tetragonal CaZnSi2As4 in I-4, no. 82; ML-r2SCAN; shear modulus 16.2 GPa
YLa2Ga in P4/mmm; ML-r2SCAN+rVV10; shear modulus 25.7 GPa
In4AsSe3 in P63/mmc; ML-r2SCAN+rVV10; shear modulus 15.5 GPa
trigonal Nb4P3N in P-31m, no. 162; ML-r2SCAN+rVV10; shear modulus 120 GPa
trigonal SrIn6Sn2 in P-3m1, no. 164; ML-r2SCAN; shear modulus 8.7 GPa
monoclinic Ti15IrSi16 in Cm, no. 8; ML-r2SCAN; shear modulus 96 GPa
Fr3NaCr3GeBr6Cl6 in R-3m; ML-r2SCAN+rVV10; shear modulus 12.8 GPa
InTlSe3 in P61; ML-r2SCAN+rVV10; shear modulus 11.1 GPa